Estimated by a model fitted to DFT

[estimated DFT-HSE06] monoclinic HfO2, pair made of an interstitial Be atom and a W-on-Hf substitution (Be_i–W_Hf) (remark: shallow levels aren't counted): (-1/-2) CTL above the VBM = 5.23 eV